Q: What does ML-r²SCAN+U+rVV10 give for Rb2UBr2Cl4 (space group C2/m, No. 12)?
A: The formation energy per atom is -2.10 eV/atom.

Q: What does ML-r²SCAN give for RbZnPO4(010) (space group Pnma, No. 62) (from the bulk band edges)?
A: The ionization energy is 6.67 eV.

Q: What does ML-r²SCAN+rVV10 give for Rb2CuP (space group Cm, No. 8)?
A: The predicted E_g is 0.92 eV.

Task: estimate the ML-HSE result for Sr3BN3(210) (space group P4/mmm, No. 123) (from the bulk band edges).
Answer: ionization energy 2.13 eV

Q: What does ML-r²SCAN give for ZrV2O2(102) (space group I4/mmm, No. 139)?
A: The electron work function is 3.38 eV.

Q: What does ML-r²SCAN give for GaNbO2 (space group P63/mmc, No. 194)?
A: The bulk elastic modulus is 152 GPa.

Q: What does ML-r²SCAN+rVV10 give for Zr as a dilute alloying solute in As (space group R-3m, No. 166)?
A: The solution energy referenced to the solute's elemental chemical potential is -0.55 eV.

Task: estimate the ML-HSE06, on the structure from r²SCAN+rVV10 result for Cs2Mg2Te2Se (space group Pmmn, No. 59).
Answer: high-frequency dielectric constant (HSE06) 4.21

Q: What does ML-r²SCAN give for Mg4BeTe5(210) (space group I-4, No. 82)?
A: The ionization energy is 5.96 eV.

Q: What does ML-r²SCAN give for BaLaVMoO6 (space group F-43m, No. 216)?
A: The formation energy per atom is -2.92 eV/atom.

Task: estimate the ML-r²SCAN+rVV10 result for P61H19Si10Zn10 glass (1.848 g/cc) (remark: a learned potential made the glass).
Answer: formation energy 0.00 eV/atom

Task: estimate the ML-r²SCAN result for Ba(PF6)2 (space group P1).
Answer: optical dielectric constant calculated with r2SCAN 1.91

Task: estimate the ML-r²SCAN+rVV10 result for ordered BeAs0.5P0.5 (space group P212121, No. 19).
Answer: bulk elastic modulus 94 GPa

Q: What does ML-r²SCAN give for LaOs2 on 6H-SiC(0001)?
A: The specific interfacial energy is 1.08 J/m^2.

Task: estimate the ML-r²SCAN result for crystalline AgNi on amorphous HfSiO4 with 4.5 O/nm² between them (remark: a learned potential made the glass; this method failed a lab check).
Answer: effective work function (EWF) 5.59 eV

Q: What does ML-r²SCAN+rVV10 give for orthorhombic BaTiO3(100)/CdCN2(01-12) (remark: this method failed a lab check)?
A: The work of separation is 1.02 J/m^2.